{"compound": "cubic TiTaZn₄ (210)", "space_group": "No. 216", "method": "ML-r2SCAN", "work function [eV]": 4.2}
{"compound": "orthorhombic TmTa₃C₄ (201)", "space_group": "No. 65", "method": "ML-r2SCAN", "work function [eV]": 3.3}
{"compound": "monoclinic NbZn₆In₃Te₂ (10-1)", "space_group": "No. 6", "method": "ML-r2SCAN", "work function [eV]": 4.2}
{"compound": "tetragonal Zr₂Mo₃ (110)", "space_group": "No. 139", "method": "ML-r2SCAN", "work function [eV]": 4.3}
{"compound": "orthorhombic U₆O₂N (010)", "space_group": "No. 63", "method": "ML-r2SCAN", "work function [eV]": 3.0}
{"compound": "monoclinic MnHfSe₄ (12-2)", "space_group": "No. 10", "method": "ML-r2SCAN+rVV10", "work function [eV]": 5.7}
{"compound": "trigonal La₂Hf₃N₄ (0001)", "space_group": "No. 164", "method": "ML-r2SCAN", "work function [eV]": 3.2}
{"compound": "orthorhombic Sr₂Fe₃ (101)", "space_group": "No. 71", "method": "ML-r2SCAN+rVV10", "work function [eV]": 2.5}
{"compound": "Mg3Pd2Ir", "space_group": "P-3m1", "system": "(0001) surface", "method": "ML-r2SCAN", "work function [eV]": 4.0}
{"compound": "Ti6Mn5Ga", "space_group": "Immm", "system": "(001) surface", "method": "ML-r2SCAN", "work function [eV]": 4.3}
{"compound": "tetragonal TiSi (100)", "space_group": "No. 123", "method": "ML-LDA", "work function [eV]": 4.5}
{"compound": "hexagonal Ti₆MnSn₃B₅ (10-12)", "space_group": "No. 193", "method": "ML-r2SCAN", "work function [eV]": 4.0}
{"compound": "trigonal Ti₂Ta₃Lu (01-11)", "space_group": "No. 164", "method": "ML-r2SCAN", "work function [eV]": 3.4}
{"compound": "tetragonal DyCuGa₅ (111)", "space_group": "No. 123", "method": "ML-r2SCAN", "work function [eV]": 4.1}
{"compound": "trigonal Co₈In (10-10)", "space_group": "No. 162", "method": "ML-r2SCAN", "work function [eV]": 4.5}
{"compound": "monoclinic ZnGa₆Sn₂ (001)", "space_group": "No. 12", "method": "ML-r2SCAN", "work function [eV]": 4.3}